largely disordered MgCa in contact with HfO2 / ML-r2SCAN (remark: a learned potential made the glass) / work of adhesion Wad for rigid separation: 2.74 J/m^2